Estimates for ideal, clean interfaces

Pm-3m ErMg(111) on Fm-3m LiBr(110) was studied in estimated r2SCAN+rVV10 (remark: this method failed a lab check: work of separation), where its work per unit area to separate the interface into two free surfaces equals 0.7 J/m2. the Co(0001)/HfO2(101) (tetragonal zirconia type) interface was studied in estimated r2SCAN+rVV10 (remark: this method failed a lab check: a work of adhesion's change between two substrates), where its reversible work per unit area to separate the interface into two free surfaces equals 1.4 J/m2. Within estimated r2SCAN+rVV10, Cmcm VB(010) on Pm-3m Cu3Au(100) is found to have a work per unit area to separate the interface into two free surfaces of 4.2 J/m2. Within estimated r2SCAN+rVV10, P21212 Pd7Se4(100) on Pnma HfSi(210) is found to have a work per unit area to separate the interface into two free surfaces of 3 J/m2. Im-3m Cr(110) on Fd-3m C(111) was studied in estimated r2SCAN+rVV10 (remark: this method failed a lab check: work of separation), where its work per unit area to separate the interface into two free surfaces equals 5.3 J/m2. I4/mcm Ta2Ni(110) on Fm-3m ZrC(100) was studied in estimated r2SCAN+rVV10, where its work per unit area to separate the interface into two free surfaces equals 3.6 J/m2. Within estimated r2SCAN+rVV10, P-6m2 MoC(10-10) on P-6m2 NbN(10-12) is found to have a work per unit area to separate the interface into two free surfaces of 4.9 J/m2. P21/c MoO2(010) on P6422 TaSi2(0001) was studied in estimated r2SCAN+rVV10, where its work per unit area to separate the interface into two free surfaces equals 2.2 J/m2. Within estimated r2SCAN+rVV10, C2/m TaSb2(10-1) on P42/mnm MgF2(101) (remark: this method failed a lab check: work of separation) is found to have a work per unit area to separate the interface into two free surfaces of 0.3 J/m2. Within estimated r2SCAN+rVV10, I4/m Nb5Se4(100) on Pmc21 ScAlN2(010) [wurtzite (10-10)] (remark: this method failed a lab check: work of separation) is found to have a work per unit area to separate the interface into two free surfaces of 1.1 J/m2. Within estimated r2SCAN+rVV10, P63/mmc Ru(0001) on Im-3m Na(100) is found to have a work per unit area to separate the interface into two free surfaces of 1.5 J/m2. Within estimated r2SCAN+rVV10, P21/m HfTe3(001) on Pnma Sr3GeO(100) (remark: this method failed a lab check: work of separation) is found to have a work per unit area to separate the interface into two free surfaces of 1.2 J/m2. Within estimated r2SCAN+rVV10, Pm-3m YPd3(100) on I-42d CuPN2(101) (remark: this method failed a lab check: work of separation) is found to have a work per unit area to separate the interface into two free surfaces of 3.1 J/m2. P63/mmc La(0001) on P-6m2 NbN(10-12) was studied in estimated r2SCAN+rVV10, where its work per unit area to separate the interface into two free surfaces equals 3.3 J/m2. Im-3m Cs(110) on I41/amd Mo2N(001) was studied in estimated r2SCAN+rVV10, where its work per unit area to separate the interface into two free surfaces equals 0.8 J/m2. I4/mmm Ba2SnO4(001) on Fm-3m BaO(100) was studied in estimated r2SCAN+rVV10, where its work per unit area to separate the interface into two free surfaces equals 0.4 J/m2. Within estimated r2SCAN+rVV10, P6/mmm FeSn(0001) on P6/mmm TiB2(0001) is found to have a work per unit area to separate the interface into two free surfaces of 4.5 J/m2. the Ce(111)/S-ended 211 MAX-type Ti2SC(0001) interface was studied in estimated r2SCAN+rVV10 (remark: this method has passed no lab check, and failed one on pairs that react), where its reversible work per unit area to separate the interface into two free surfaces equals 2.9 J/m2. Within estimated r2SCAN+rVV10, Fm-3m Yb(100) on Pm-3m NdCd(100) is found to have a work per unit area to separate the interface into two free surfaces of 2 J/m2. Within estimated r2SCAN+rVV10, I41/amd YPO4(110) on P42/mnm ZnF2(100) is found to have a work per unit area to separate the interface into two free surfaces of 1.9 J/m2. Within estimated r2SCAN+rVV10, P6/mmm TaB2(10-12) on Fm-3m TaC(100) is found to have a work per unit area to separate the interface into two free surfaces of 3.5 J/m2. Within estimated r2SCAN+rVV10, P-3m1 Ta2C(0001) on Pm-3m KMgF3(100) (remark: this method failed a lab check: work of separation) is found to have a work per unit area to separate the interface into two free surfaces of 0.9 J/m2. P4/mmm BaNb4O6(001) on P4/mmm TiAl(101) was studied in estimated r2SCAN+rVV10, where its work per unit area to separate the interface into two free surfaces equals 1.8 J/m2. Within estimated r2SCAN+rVV10, Fm-3m Pb(110) on Pbcm CaNb2O4(010) (remark: this method failed a lab check: work of separation) is found to have a work per unit area to separate the interface into two free surfaces of 1 J/m2.